Estimates for ideal, clean interfaces

compound & method & remark & work of separation [J m⁻²] \\
\hline
Cmmm Nb5B6(010) on I4/mmm SrO2(001) & ML-predicted r2SCAN+rVV10 & this method failed a lab check: work of separation & 5.4 \\
β-Co(100)/B1 neodymium monosulfide (100) & ML-predicted r2SCAN+rVV10 & - & 2 \\
tetragonal molybdenum disilicide (001)/B1 erbium arsenide (100) & ML-predicted r2SCAN+rVV10 & - & 1.6 \\
hexagonal SrCuAs(0001)/cubic lead fluoride (111) & ML-predicted r2SCAN+rVV10 & - & 1 \\